Surrogate-model predictions

sapphire (Al2O3), silicon incorporated on the oxygen sublattice complexed with tellurium incorporated on the oxygen sublattice
functional: estimated HSE
binding energy (positive if they attract) (Si_O(+6) + Te_O(+2) → Si_O–Te_O(+8)): -1.63 eV

monoclinic HfO2 (P21/c), Cd on Hf's site next to Ta on Hf's site
functional: surrogate HSE
binding energy (positive if they attract) (Fermi level at the host's own trapped hole's level): -0.1 eV

4H-CSi, chlorine incorporated on the carbon sublattice complexed with nitrogen incorporated on the silicon sublattice
functional: ML-estimated HSE
binding energy (positive if they attract) (Cl_C(+1) + N_Si(0) → Cl_C–N_Si(+1)): 3.54 eV

c-Si, chlorine interstitial complexed with the nickel interstitial
functional: surrogate HSE
binding energy (positive if they attract) (Cl_i(0) + Ni_i(0) → Cl_i–Ni_i(0)): 0.32 eV

InGaZnO4 (indium gallium zinc oxide) (P2/m), boron incorporated on the zinc sublattice complexed with sodium incorporated on the indium sublattice, atomically ordered alloy
functional: ML-HSE
binding energy (positive if they attract) (B_Zn(+1) + Na_In(0) → B_Zn–Na_In(+1)): 0.56 eV

wurtzite GaN, scandium incorporated on the gallium sublattice complexed with the oxygen interstitial
functional: ML-estimated HSE
binding energy (positive if they attract) (between neutral defects): 0.56 eV